# Estimates from a network trained on simulations for possibly hypothetical materials

| compound | space group | functional | result |
|---|---|---|---|
| Cd3Se2Br2 | P-4m2 | ML-DFT (r2SCAN) | high-frequency dielectric constant ε∞ (r2SCAN) 4.8 |
| UVO3(AsO4)(SeO4) | P-1 | ML-DFT (r2SCAN) | high-frequency dielectric constant ε∞ (r2SCAN) 3.5 |
| Mn2HfO6 | P-31m | ML-r2SCAN+U and HSE06 | high-frequency dielectric constant ε∞ 6.2 |
| Sr2O3 | R-3 | ML-hybrid DFT (HSE06) | high-frequency dielectric constant ε∞ 3.0 |
| KSb3S5 | P2_1/c | ML-DFT (r2SCAN) | high-frequency dielectric constant ε∞ (r2SCAN) 7.6 |
| SrSn2O3 | P21/c | ML-DFT (r2SCAN) | high-frequency dielectric constant ε∞ 5.1 |
| RbTlBi4Ta2W4O24 | P2_1 | ML-PBE0 | high-frequency dielectric constant ε∞ 4.6 |
| CaV2O6 | P-3 | ML-HSE06, on the structure from r2SCAN | ion-clamped dielectric constant from the HSE06 hybrid functional 4.3 |